Surrogate-model predictions

Formula, Method, Remark, Work per unit area to separate the interface into two free surfaces [J/m^2]
P63/mcm Sc5Ge3(0001) on R-3m PtTe(0001), surrogate r2SCAN+rVV10, -, 1.84
Cmcm Zr3AlN(001) on R-3m CuAlO2(01-12), surrogate r2SCAN+rVV10, this method failed a lab check: work of separation, 2.19
Fm3̄m ErSb(100) on top of I4̄2d CuAlTe₂(001), surrogate r2SCAN+rVV10, this method failed a lab check: work of separation, 0.71
Pm-3m VRh3(100) on P6/mmm ThIr5(0001), surrogate r2SCAN+rVV10, -, 5.74